Surrogate-model predictions

## cubic Rb₂O(110) on top of cubic GaP(110)
estimated r²SCAN+rVV10 results
interface separation energy: 0.58 J/m²

## cubic SrSe(100) on top of cubic NaF(100)
estimated r²SCAN+rVV10 results
interface separation energy: 0.49 J/m²

## cubic Mo₃Si(100) on top of hexagonal RhTe(101̄0)
estimated r²SCAN+rVV10 results
interface separation energy: 2.78 J/m²

## cubic SrTl(111) on top of tetragonal HfO₂(101)
estimated r²SCAN+rVV10 results
remark: this method failed a lab check: work of separation
interface separation energy: 1.11 J/m²

## orthorhombic CuSe₂(010) on top of monoclinic TaTe₂(201̄)
estimated r²SCAN+rVV10 results
interface separation energy: 0.32 J/m²

## trigonal Ta₂C(0001) on top of tetragonal FePt(101)
estimated r²SCAN+rVV10 results
interface separation energy: 5.08 J/m²

## R-3m LiPb(01-12) on R-3 MgTiO3(01-12)
estimated r²SCAN+rVV10 results
remark: this method failed a lab check: work of separation
interface separation energy: 1.06 J/m²

## tetragonal BaZrN₂(001) on top of rhombohedral Ba₂NF(011̄2)
estimated r²SCAN+rVV10 results
interface separation energy: 0.51 J/m²

## tetragonal Sn(110) on top of tetragonal HfO₂(100)
estimated r²SCAN+rVV10 results
remark: this method failed a lab check: work of separation
interface separation energy: 0.8 J/m²

## cubic Rh(100) on top of W(110) (Im3̄m)
estimated r²SCAN+rVV10 results
interface separation energy: 6.57 J/m²

## orthorhombic TiSi(001) on top of rhombohedral RbTbS₂(101̄4)
estimated r²SCAN+rVV10 results
remark: this method failed a lab check: work of separation
interface separation energy: 0.81 J/m²

## hexagonal LaZn₅(112̄1) on top of triclinic Ca₂V₂O₇(001)
estimated r²SCAN+rVV10 results
remark: this method failed a lab check: work of separation
interface separation energy: 1.28 J/m²

## hexagonal La₁₀Si₈O₃(101̄0) on top of cubic ThP(100)
estimated r²SCAN+rVV10 results
interface separation energy: 1.43 J/m²

## orthorhombic Ta₅B₆(010) on top of cubic Mo(100)
estimated r²SCAN+rVV10 results
interface separation energy: 6.36 J/m²

## cubic Fe(110) on top of cubic Nb₃Au(111)
estimated r²SCAN+rVV10 results
interface separation energy: 4.23 J/m²

## Pm-3m Pd3Sn(111) on Pm-3m YPd3(111)
estimated r²SCAN+rVV10 results
interface separation energy: 3.37 J/m²

## cubic FeRh(100) on top of hexagonal Y₅Ge₃(101̄0)
estimated r²SCAN+rVV10 results
interface separation energy: 3.12 J/m²

## rhombohedral InF₃(0001) on top of orthorhombic YAlO₃(110)
estimated r²SCAN+rVV10 results
interface separation energy: 1.43 J/m²

## trigonal MgBr₂(0001) on top of trigonal BaMg₂P₂(0001)
estimated r²SCAN+rVV10 results
interface separation energy: 0.26 J/m²

## cubic HoRh(100) on top of tetragonal Ti₅Se₄(110)
estimated r²SCAN+rVV10 results
interface separation energy: 2.35 J/m²

## Fd-3m Lu2Ti2O7(110) on P-4m2 AlInP2(100) [zincblende (110)]
estimated r²SCAN+rVV10 results
interface separation energy: 0.93 J/m²

## cubic Pt(110) on top of cubic C(111)
estimated r²SCAN+rVV10 results
remark: this method failed a lab check: work of separation
interface separation energy: 4.89 J/m²

## TiAl(101) on MgO(110) (rock salt structure)
estimated r²SCAN+rVV10 results
remark: this method failed a lab check: a work of adhesion's change between two substrates
work of interfacial separation per unit area: 1.92 J/m²

## P-43m Cu3TaTe4(110) on P4/nmm AgLaOS(102)
estimated r²SCAN+rVV10 results
interface separation energy: 0.66 J/m²